Estimated by a model fitted to DFT

## P-3m1 Co2AlSi2(11-20) on Pnnm PtGe2(101)
ML-predicted r2SCAN+rVV10 results
work of separation: 2.42 J m⁻²